Surrogate-model predictions

Within ML-r2SCAN+rVV10, the cubic PtAl (111)/hexagonal PdTe (0001) interface is found to have a W_sep of 3.11 J/m2.

P63/mmc V2AlC(0001) on P4/mmm PdHg(101) was studied in ML-r2SCAN+rVV10, where its W_sep equals 3.62 J/m2.

R-3m Ba3Nb2O8(0001) on Fddd Ag2SeO4(001) was studied in ML-r2SCAN+rVV10, where its W_sep equals 0.52 J/m2.

Within ML-r2SCAN+rVV10, the cubic Ti₃AlN (100)/orthorhombic Ir₂Si (001) interface is found to have a W_sep of 4.29 J/m2.

the tetragonal ZrSiS (001)/cubic NdSe (100) interface was studied in ML-r2SCAN+rVV10, where its W_sep equals 1.05 J/m2.

the orthorhombic NiSi (001)/trigonal PdTe₂ (0001) interface was studied in ML-r2SCAN+rVV10, where its W_sep equals 1.42 J/m2.

Within ML-r2SCAN+rVV10, the hexagonal Re (10-10)/hexagonal Pd₂Si (10-10) interface is found to have a W_sep of 4.24 J/m2.

Within ML-r2SCAN+rVV10, the B₂O₃ (01−11)/V (110) interface (remark: this method failed a lab check: a work of adhesion's change between two substrates) is found to have a W_sep of 1.44 J/m2.

the orthorhombic CaTi₂O₄ (001)/cubic NaBr (100) interface was studied in ML-r2SCAN+rVV10 (remark: this method failed a lab check: work of separation), where its W_sep equals 0.62 J/m2.

Within ML-r2SCAN+rVV10, the corundum-structured In₂O₃ (01−12)/Al (001) interface (remark: this method failed a lab check: a work of adhesion's change between two substrates) is found to have a W_sep of 2.3 J/m2.

Within ML-r2SCAN+rVV10, the cubic Bi₂Ir₂O₇ (111)/hexagonal NaO (0001) interface (remark: this method failed a lab check: work of separation) is found to have a W_sep of 1.09 J/m2.

the cubic CdS (110)/cubic Na₂Se (111) interface was studied in ML-r2SCAN+rVV10, where its W_sep equals 0.43 J/m2.

the cubic Au (100)/trigonal MgAl₂C₂ (10-11) interface was studied in ML-r2SCAN+rVV10 (remark: this method failed a lab check: work of separation), where its W_sep equals 1.87 J/m2.

Within ML-r2SCAN+rVV10, Pm-3m HoHg(100) on Fm-3m Rh(111) is found to have a W_sep of 4.38 J/m2.

Within ML-r2SCAN+rVV10, the cubic Nb₃Sn (100)/cubic TbMg (110) interface is found to have a W_sep of 2.43 J/m2.

CuPd(110) on Al-ended Ti2AlC(0001) (211 MAX structure) was studied in ML-r2SCAN+rVV10 (remark: this method has passed no lab check, and failed one on pairs that react), where its W_sep equals 4 J/m2.